Neural-network predictions for known or invented materials (not first-principles results)

SrAl2O(BO3)2 in R32
functional: ML-PBE0
static dielectric constant ε0: 5.40

VSi-terminated A15-structured V3Si(001) covered by CuPd(110)
functional: ML-r²SCAN+rVV10
remark: this method failed a lab check
separation work: 4.12 J/m²

Li2BeSiO4 in I-42m
functional: ML-r²SCAN+rVV10
remark: without LO-TO splitting
ω_max(Γ): 934 cm-1

BaIr2P2 in I4/mmm
functional: ML-PBEsol + spin-orbit coupling
room-temperature resistivity: 37.2 uOhm cm